Predictions of a model fitted to DFT for known or invented materials (not first-principles results):

Ga4SiSnTe2 (space group P1, #1) by ML-HSEsol => formation enthalpy -0.18 eV per atom
LiBa2GaO4 (space group P2_1/m, #11) by ML-r²SCAN => effective hole mass 2.98 m_e
AgZn2YSe4 (space group I-42m, #121), yttrium-site vacancy (V_Y) by ML-r2SCAN with HSE06 band edges (remark: further charges may be stable) => trap level Et − Ev (0/-) 0.69 eV
La3Pd4Ga4 (space group I-43m, #217) by ML-r²SCAN => electron-phonon resistivity at 300 K 110 μΩ cm
two-layer 1T-OS2 by ML-r2SCAN+rVV10 (remark: this method failed a lab check) => separation work 0.215 J/m²
SbP2O6F (space group P2_1/c, #14) by ML-r²SCAN => B0 23.6 GPa
Sc2SiO5 (scandium monosilicate) (space group Cmc2_1, #36), (110)-oriented surface, from the bulk band edges by ML-HSE06 => VBM depth below vacuum 7.71 eV
GdB2 on Ge(001) by ML-r²SCAN => interfacial energy 0.35 J/m²